Machine-learning estimates, not calculations

At the estimated r²SCAN+rVV10 level, Ti2AlN(10-10) (P63/mmc)/Ta(100) (Im-3m) shows a separation work of 2.53 J/m².
According to estimated r²SCAN+rVV10, PtTe(0001) (R-3m)/Pr2O2S(0001) (P-3m1) (remark: this method failed a lab check: work of separation) has a separation work of 0.7 J/m².
At the estimated r²SCAN+rVV10 level, ThTe(110) (Pm-3m)/RbBr(110) (Fm-3m) (remark: this method failed a lab check: work of separation) shows a separation work of 0.56 J/m².
According to estimated r²SCAN+rVV10, FeCo(110) (Pm-3m)/BaPd(010) (Cmcm) has a separation work of 1.53 J/m².
According to estimated r²SCAN+rVV10, Fdd2 PdF4(100) on Fm-3m BaO(100) has a separation work of 1.97 J/m².
According to estimated r²SCAN+rVV10, Ti2O3(11-20) (R-3c)/Ru(10-11) (P63/mmc) has a separation work of 2.97 J/m².
According to estimated r²SCAN+rVV10, a film of Ca(111) on PbWO4(001) (remark: this method failed a lab check: a work of adhesion's change between two substrates) has an ideal work of separation (W_sep) of 1.48 J/m².
At the estimated r²SCAN+rVV10 level, Ni3S2(01-12) (R32)/PtSi(011) (Pnma) shows a separation work of 2.54 J/m².